Estimated by a model fitted to DFT

HfZrO4 (space group Pc), Fe substituting for Zr as a nearest neighbour of one P atom in place of a host O atom, an ordered alloy; ML-predicted HSE06 (remark: shallow levels aren't counted); location of ε(+6/+5) above the valence band edge 1.25 eV